Neural-network predictions for possibly hypothetical materials.

- orthorhombic Ni₄Si₃ (space group Pnma): ML-r²SCAN free-carrier plasma frequency 3.31 eV
- orthorhombic SrYScSe₄ (space group Fmm2): ML-r²SCAN, quasi-harmonic to first order mean linear thermal expansion coefficient at room temperature from r2SCAN 12.8 ppm/°C
- CaNi2Sb2 (space group I4/mmm), (116) surface: ML-RPBE RPBE-calculated nitrogen adsorption energy ΔE_N* 0.63 eV
- GaAs(001) covered by CaAu₅: ML-r²SCAN interface energy E_int 0.20 J m⁻²
- monoclinic Fe₆Cu₂B₆Pd(111) slab (space group C2/m): ML-r²SCAN specific surface energy 2.07 J m⁻²
- InₓGa₁₋ₓP (x = 0.5625)/GaAs₁₋ₓSbₓ (x = 0.3125) heterojunction, coherently strained to (110)-oriented In₀.₅₆₂₅Ga₀.₄₃₇₅P: ML-HSE06 + spin-orbit coupling (remark: this method failed a lab check) CBO (GaAs₀.₆₈₇₅Sb₀.₃₁₂₅ − In₀.₅₆₂₅Ga₀.₄₃₇₅P) -0.03 eV
- LiCa2PuO6 (space group R3): ML-r²SCAN+U conduction-band effective mass 19.7 m_0
- tetragonal La₄CoSb₂(101) slab (space group I4/mmm): ML-r²SCAN+rVV10 specific surface energy 0.92 J m⁻²
- RbTmS2 (space group R-3m), Rb vacancy: ML-r²SCAN+rVV10 with HSE06 band edges (remark: further charges may be stable; 4f levels left out) acceptor level (0/1-) above Ev 0.34 eV
- Fe4Mo2C3 (space group I-4m2), (100) surface: an ML model of the study of adsorption in HSE06+D4 (starting from r²SCAN's structures) ΔE_S* (HSE06+D4) -2.35 eV
- amorphous As10Te90: ML-r²SCAN with HSE06's shift (remark: a learned potential made the glass; this method failed a lab check) predicted Tauc optical gap 0.51 eV
- C (space group P63/mmc), dilute N solute on C's site: ML-r²SCAN+rVV10 solution energy relative to the elemental solute 1.02 eV
- orthorhombic Eu₂CdAs₂ (space group Pbca): ML-r²SCAN+rVV10 predicted band gap Eg 0.00 eV
- trigonal ScMnTeO₆(2-1-12) slab (space group P312): ML-r²SCAN valence band maximum below the vacuum level 6.31 eV
- glassy Si₀.₅₅Hf₀.₄₅O₀.₅₁₁N₀.₉₉₂: ML-r²SCAN with HSE06's shift (remark: a learned potential made the glass; this method failed a lab check) predicted Tauc optical gap 3.69 eV
- InₓAl₁₋ₓAs (x = 0.3125)/Hg₀.₃₁₂₅Zn₀.₆₈₇₅S₀.₅Se₀.₁₂₅Te₀.₃₇₅ heterojunction, coherently strained to (001)-oriented GaAs: ML-HSE06 + spin-orbit coupling (remark: this method failed a lab check) CBO (Hg₀.₃₁₂₅Zn₀.₆₈₇₅S₀.₅Se₀.₁₂₅Te₀.₃₇₅ − In₀.₃₁₂₅Al₀.₆₈₇₅As) -0.62 eV